Learned estimates of DFT results (not first-principles results).

Lu5In5Te8Se2 in R-3m, (0001) surface by ML-r²SCAN → ionization potential 3.85 eV
FrPWN4 in R-3m, (0001) surface by ML-r2SCAN+rVV10 → ionization potential 3.51 eV
(1 0 0)-oriented monoclinic V$_3$Ni$_5$Sb$_5$ surface in C2 by ML-r2SCAN+rVV10 → ionization potential 4.50 eV
(1 1 1)-oriented monoclinic PtTi$_2$O$_6$ surface in P2/m by ML-r²SCAN → ionization potential 6.82 eV
TaMnRhGa in F-43m, (110) surface by ML-r²SCAN → ionization potential 4.44 eV
(1 0 0)-oriented orthorhombic SrLa$_2$O$_4$ surface in Cmce by ML-r²SCAN → ionization potential 4.76 eV
(1 0 0)-oriented tetragonal VPO$_2$N$_2$ surface in I4$_1$md by ML-r²SCAN → ionization potential 6.50 eV
cubic nickel orthovanadate (Ni$_3$V$_2$O$_8$) in P4$_3$32, (2 1 0)-oriented surface by ML-r2SCAN+U → ionization potential 6.90 eV
Cr2HfO5 in Pnma, (210) surface by ML-r²SCAN → ionization potential 5.19 eV
(0 1 2)-oriented triclinic Cr$_8$O$_{21}$ surface in P$\bar{1}$ by ML-r²SCAN → ionization potential 7.61 eV
(0 0 1)-oriented triclinic TlFeAlF$_6$ surface in P1 by ML-r2SCAN+U+rVV10 → ionization potential 4.50 eV
(0001)-oriented rhombohedral MgSc$_3$GeN$_5$ surface in R3m by ML-r²SCAN → ionization potential 4.76 eV
TbZrO3Cl in C2/m, (110) surface by ML-r²SCAN (remark: 4f levels left out) → ionization potential 6.95 eV
Ba3AsBr4Cl12(-131) in P-1 by ML-r2SCAN+rVV10 → ionization potential 6.90 eV
MgAs2O6 in P63/mcm, (10-14) surface by ML-r²SCAN → ionization potential 7.73 eV
(1 0 0)-oriented tetragonal Na$_2$AlF$_5$ surface in P4/mmm by ML-r2SCAN+rVV10 → ionization potential 7.56 eV
(0 0 1)-oriented monoclinic CdCu$_7$Si$_2$AsSe$_2$S$_9$ surface in Cc by ML-r2SCAN+rVV10 → ionization potential 5.26 eV
MgGa2O4 in P21/c, (100) surface by ML-r²SCAN → ionization potential 6.62 eV
orthorhombic calcium selenate (CaSeO$_4$) in Cmce, (2 0 1)-oriented surface by ML-r²SCAN → ionization potential 7.84 eV
(21$\bar{3}$1)-oriented rhombohedral Ba$_3$Ni$_4$HgS$_4$O$_4$ surface in R$\bar{3}$c by ML-r²SCAN → ionization potential 4.16 eV
(11$\bar{2}$0)-oriented rhombohedral lanthanum tungsten nitride surface by ML-r2SCAN+rVV10 → ionization potential 5.45 eV
(1 1 $\bar{1}$)-oriented monoclinic ordered In$_{0.5}$Al$_{0.5}$YO$_3$ surface in P2$_1$/m by ML-r²SCAN → ionization potential 6.24 eV
Sr4Hf2Cu3O10 in Pm, (100) surface by ML-GGA-PBEsol → ionization potential 3.81 eV
monoclinic rubidium rhodizonate (RbC$_3$O$_3$) in C2/m, (2 0 1)-oriented surface by ML-r2SCAN+rVV10 → ionization potential 4.88 eV